Estimates, from a fitted model

The ML-estimated ε_∞ of Tb6Cs9PrBr30 (room temperature) is 3.15.